Compound, Symmetry, System, Method, Remark, Result
RbSCN, "Pnma, No. 62", -, ML-r2SCAN, -, enthalpy of formation -0.5 eV/atom
Cu6ZnSn, "I4_1/amd, No. 141", -, ML-r2SCAN, -, estimated E_gap 0.0 eV
ScRhRuGa, "I-4m2, No. 119", -, ML-r2SCAN, -, ωp 4.8 eV
"non-crystalline germanium-tellurium-selenium (8 at.% Ge, 46 at.% Te and 46 at.% Se)", -, -, ML-r²SCAN+rVV10, a learned potential made the glass, ΔEf 0.0 eV/atom
Rb2ZnSb2Te5, "P2_1/m, No. 11", -, ML-HSEsol, -, enthalpy of formation -0.6 eV/atom
BaCN2, "R-3m, No. 166", -, ML-HSE06, -, ε∞ 3.0
Ni(B) alloy at 800 K, -, -, ML-r2SCAN, -, ΔG_seg at grain boundaries -1.6 eV
ordered MgBSe0.5S1.5, "C2, No. 5", point defect V_Se, ML-HSE06, further charges may be stable, acceptor ionization energy (1-/0) 2.4 eV
HfSi(210)/Mo(110) interface, -, -, ML-r²SCAN+rVV10, this method failed a lab check, separation work 4.1 J/m^2
diamond(111)/La5Si3 interface, -, -, ML-r²SCAN with HSE06 band edges, this method failed a lab check, n-type SBH 4.0 eV
SrO2, "Pnma, No. 62", point defect N_O, ML-r²SCAN with HSE06 band edges, further charges may be stable, acceptor ionization energy (1-/0) 3.1 eV
SiS2, "I-42d, No. 122", point defect Al_Si, ML-r²SCAN with HSE06 band edges, further charges may be stable, acceptor ionization energy (1-/0) 0.9 eV
amorphous Nb0.7Zr0.3O1.71N0.43/GaN insulator-semiconductor interface, -, -, ML-r²SCAN with hybrid band edges, a learned potential made the glass; this method failed a lab check, conduction band offset (Nb0.7Zr0.3O1.71N0.43 relative to GaN) 0.4 eV
GeCd2In4Pb2, Cm, -, ML-r2SCAN, -, estimated E_gap 0.0 eV
Au2(SeO3)2(SeO4), "Cmc2_1, No. 36", point defect Ni_Au, ML-DD-RSH-CAM, further charges may be stable, acceptor ionization energy (1-/0) 2.3 eV
1L PdSe2/Au(100) interface, -, -, ML-r²SCAN+rVV10, -, work of separation without relaxation 1.0 J/m^2
C10H6N2S2, C2/c, "(101) surface, from the bulk band edges", ML-r²SCAN+rVV10, -, ionization energy 5.7 eV
Zr-ended CaZrO3(010)/CuPd(110) interface, -, -, ML-r²SCAN+rVV10 with HSE06 band edges, -, n-type SBH 2.7 eV
KTcO4, "I4_1/a, No. 88", point defect W_Tc, ML-DD-RSH-CAM, further charges may be stable, acceptor ionization energy (1-/0) 4.1 eV
Ti3Pt on SiGe(001), -, -, ML-r²SCAN with HSE06 band edges, this method failed a lab check, n-type SBH 0.5 eV
"a-SiO2/(P,Y)Ox/a-HfO2 (P:Y = 75:25 in the interlayer)", -, -, ML-r2SCAN, a learned potential made the glass; this method failed a lab check; the HfO2 is largely crystalline, Vth shift -0.41 V
Al5Sb3Te3 (112) surface, "P222_1, No. 17", -, ML-r²SCAN+rVV10, -, surface formation energy 0.6 J/m^2
Cs3Na2ScCl2H6, "P-3m1, No. 164", -, ML-HSE06, -, estimated E_gap 3.9 eV
CaCo2Ge2, "P4/nmm, No. 129", -, ML-r2SCAN, -, enthalpy of formation -0.3 eV/atom